{"compound": "Ti4ZrRh3", "space_group": "P4/mmm", "method": "ML-DFT-r2SCAN", "longitudinal sound velocity vL [km s⁻¹]": 5.5}